interface of GaAsP (P content 12.5%) with AlAs on a (001) InP substrate by ML-HSE06 + SOC (remark: this method failed a lab check) → electron barrier from the first layer into the second 0.3 eV
ordered ScTe0.25Se0.75 (#47) by ML-DFT-r2SCAN → formation energy -1.6 eV per atom